ML estimates.

(210) cubic Li2MgAl surface (space group Fm-3m); ML-DFT (r2SCAN); electron work function 3.41 eV